Within ML-r²SCAN, La2As3Sc2 in C2/m is found to have a reflectance (450 nm) of 36.0 %.
Within ML-r²SCAN, Ba2Al3Sn in Cm is found to have an interband ε2 (0.75 eV) of 19.0.